{"formula": "Dy6TmAl2Fe4", "sg": "I41md", "xc": "ML-r2SCAN meta-GGA", "bulk modulus [GPa]": 61}